{"formula": "a-Ge7Se68As25", "xc": "ML-r2SCAN with HSE06's shift", "remark": "a learned potential made the glass; this method failed a lab check", "predicted Tauc gap [eV]": 1.60}
{"formula": "Ag6SiWSe8", "sg": "F-43m", "xc": "ML-GW (G0W0@r2SCAN)", "predicted band gap [eV]": 1.41}
{"formula": "Au6Co5Zn", "sg": "P31m", "case": "(11-20) surface plane", "xc": "ML-r²SCAN", "surface energy [J/m2]": 1.16}
{"formula": "a-As14Ge30Se56", "xc": "ML-r2SCAN with HSE06's shift", "remark": "a learned potential made the glass; this method failed a lab check", "predicted Tauc gap [eV]": 1.36}